Machine-learning estimates, not calculations

{"compound": "hafnium oxide (HfO2)", "space_group": "Pca2_1", "system": "tin–fluorine complex (Sn_Hf–F_O)", "method": "ML-estimated HSE06", "pairing energy (positive = bound) for F_O[+] + Sn_Hf[2-] -> (F_O–Sn_Hf)[-] [eV]": 0.83}
{"compound": "monoclinic zirconia", "space_group": "P2_1/c", "system": "carbon–vacancy complex (C_i–Va_O)", "method": "surrogate HSE06", "pairing energy (positive = bound) for Va_O[2+] + C_i[0] -> (Va_O–C_i)[2+] [eV]": 1.57}
{"compound": "beta-silicon nitride", "system": "oxygen–gallium complex (O_i–Ga_Si)", "method": "estimated HSE06", "pairing energy (positive = bound) for Fermi energy at mid-gap [eV]": -0.76}
{"compound": "zinc-blende GeSi", "space_group": "F-43m", "system": "cobalt–arsenic complex (Co_i–As_Si), an ordered alloy", "method": "surrogate HSE06", "remark": "shallow levels aren't counted", "(+/0) charge transition level above the VBM [eV]": 0.85}
{"compound": "alpha-quartz SiO2", "space_group": "P3221", "system": "interstitial C next to interstitial F", "method": "ML-HSE06", "pairing energy (positive = bound) for Fermi energy at mid-gap [eV]": 2.01}
{"compound": "rhombohedral LaAlO3", "space_group": "R-3c", "system": "Ag on La's site next to Mn on Al's site", "method": "surrogate HSE06", "pairing energy (positive = bound) for Fermi energy at the conduction band edge [eV]": -0.31}
{"compound": "bixbyite In2O3", "space_group": "Ia-3", "system": "Nb on In's site next to Nb on In's site", "method": "estimated HSE06", "pairing energy (positive = bound) for Nb_In[2+] + Nb_In[2+] -> (Nb_In–Nb_In)[4+] [eV]": -1.1}
{"compound": "lanthanum oxide (La2O3)", "space_group": "P-3m1", "system": "nickel–vacancy pair moving on the lanthanum sublattice, hexagonal, 2- charge state", "method": "ML-estimated r2SCAN", "migration barrier [eV]": 1.88}
{"compound": "zinc-blende indium phosphide", "space_group": "F-43m", "system": "scandium–rhenium complex (Sc_In–Re_In)", "method": "estimated HSE06", "pairing energy (positive = bound) for Fermi energy at the conduction band edge [eV]": 0.04}
{"compound": "wurtzite gallium nitride", "space_group": "P6_3mc", "system": "lanthanum–arsenic complex (La_Ga–As_Ga)", "method": "ML-predicted HSE06", "pairing energy (positive = bound) for neutral defects [eV]": 0.47}
{"compound": "As2GaIn", "space_group": "P-4m2", "system": "Ru_i diffusion, ordered zinc-blende, 2+ charge state", "method": "ML-predicted r2SCAN", "migration barrier [eV]": 0.85}
{"compound": "diamond cubic silicon", "system": "germanium–silver complex (Ge_Si–Ag_Si)", "method": "ML-HSE06", "pairing energy (positive = bound) for Ag_Si[+] + Ge_Si[0] -> (Ag_Si–Ge_Si)[+] [eV]": 0.14}
{"compound": "HZO (HfZrO4)", "space_group": "Pc", "system": "oxygen–boron complex (O_i–B_Hf), an ordered alloy", "method": "ML-estimated HSE06", "pairing energy (positive = bound) for Fermi energy at the conduction band edge [eV]": 0.11}
{"compound": "h-BN", "space_group": "P63/mmc", "system": "Ba on B's site next to N on B's site", "method": "surrogate HSE06", "pairing energy (positive = bound) for Ba_B[-] + N_B[0] -> (Ba_B–N_B)[-] [eV]": 1.58}
{"compound": "bixbyite yttrium oxide", "system": "manganese–silicon complex (Mn_i–Si_O)", "method": "ML-predicted HSE06", "pairing energy (positive = bound) for Si_O[2-] + Mn_i[0] -> (Si_O–Mn_i)[2-] [eV]": 0.84}
{"compound": "C", "space_group": "Fd-3m", "system": "I on C's site next to Mg on C's site", "method": "ML-HSE06", "pairing energy (positive = bound) for I_C[+] + Mg_C[2-] -> (I_C–Mg_C)[-] [eV]": 4.64}